Estimates from a network trained on simulations for materials that may not exist:

ML-DFT (r2SCAN) run on crystalline TaZrN₂ on amorphous HfO₂ (remark: a learned potential made the glass) finished: work of separation W_sep without relaxation = 1.2 J/m2
ML-DFT (r2SCAN) run on MnFe₈Rh₃ [Pmmm, no. 47] finished: estimated band-gap energy = 0.0 eV
ML-DFT (r2SCAN) run on Li2Te2O7 [C2/c], (10-1) surface finished: E_vac − E_VBM = 7.6 eV
ML-DFT (r2SCAN) run on Ba₅Nd₃F₁₉ [R3m, no. 160], (01-12) face finished: surface formation energy = 0.6 J/m2
ML-r2SCAN+U run on Sc₆RhO₁₂ [R-3, no. 148], neutral Rh monovacancy, Rh-rich growth conditions finished: formation enthalpy = 8.0 eV
ML-r2SCAN+rVV10 with HSE06 band edges run on tetragonal YSi₂(101)/BaSi₂O₅(100) Schottky contact (remark: this method failed a lab check) finished: n-type barrier height = 1.5 eV
ML-RPBE run on Fe₆GaGe [P-6m2, no. 187], (11-21) face finished: ΔE_C (RPBE) = 1.9 eV
ML-HSE06+SOC run on Si/Si0.34375Ge0.65625 on Si0.835Ge0.165(001) (remark: this method failed a lab check) finished: VBO (Si − Si₀.₃₄₃₇₅Ge₀.₆₅₆₂₅) = -0.6 eV
ML-r2SCAN+rVV10 run on C₇H₁₆AgN₃O₄ [P-1, no. 2] finished: average electron effective mass = 4 m0
ML-hybrid DFT (HSE06) run on LuBi₂O₄Cl [P4/mmm, no. 123] finished: optical permittivity ε_opt = 4.9
ML-DFT (r2SCAN) run on LiZrNiAs₂ [P6₃/mmc, no. 194] (remark: without LO-TO splitting) finished: highest optical phonon frequency at Γ = 368 cm⁻¹
ML-r2SCAN+rVV10 with HSE06 band edges run on CaWO₄(101) deposited on Sn₂S₃(001) finished: VBO (CaWO₄ − Sn₂S₃) = -2.2 eV
ML-HSE06+SOC run on Si0.625Ge0.375/GaP0.3125Sb0.6875 on GaAs(110) (remark: this method failed a lab check) finished: VBO (Si₀.₆₂₅Ge₀.₃₇₅ − GaP₀.₃₁₂₅Sb₀.₆₈₇₅) = -0.6 eV
ML-HSEsol run on Na₂PbBr₄ [Cmmm, no. 65] finished: estimated band-gap energy = 4.0 eV
ML-r2SCAN+rVV10 run on non-crystalline Al-B-Si-O-N (cation ratio Al:B:Si = 49:39:12, N/(N+O) = 0.25) (remark: a learned potential made the glass) finished: formation energy relative to the pure elements = -2.4 eV/atom
ML-r2SCAN+rVV10 run on RbK2La9Te12 [C2/m] finished: estimated band-gap energy = 0.0 eV
ML-r2SCAN+rVV10 run on amorphous Ta58N23Pb19 oxide (remark: a learned potential made the glass) finished: formation energy relative to the pure elements = -2.5 eV/atom
ML-r2SCAN with HSE06's shift run on non-crystalline TiLaZrOx (Ti:La:Zr = 41:40:19) (remark: a learned potential made the glass; this method failed a lab check) finished: estimated Tauc band gap = 4.5 eV
ML-r2SCAN+rVV10 run on BaLa₂Te₄ [I-42d, no. 122] (remark: without LO-TO splitting) finished: highest optical phonon frequency at Γ = 135 cm⁻¹
an ML model of a learned potential run on non-crystalline Ge–Si–Se (12 at.% Ge, 8 at.% Si and 80 at.% Se) finished: mass density (ρ) = 3.8 g/cm^3
ML-r2SCAN+rVV10 with HSE06 band edges run on Os(10-10)–single-layer SnSe₂ interface (remark: this method failed a lab check) finished: n-type barrier height = 0.4 eV
ML-r2SCAN with HSE06's shift run on non-crystalline TaTiAlOx (Ta:Ti:Al = 46:38:16) (remark: a learned potential made the glass; this method failed a lab check) finished: estimated Tauc band gap = 4.3 eV
ML-DFT (r2SCAN) run on crystalline CuNb on amorphous SiO₂ (remark: a learned potential made the glass; this method failed a lab check) finished: effective gate work function φ_m,eff = 4.0 eV
ML-DFT (r2SCAN) run on film of Ta₅Si₃ on BeTe(001) finished: interfacial energy = 1.7 J/m2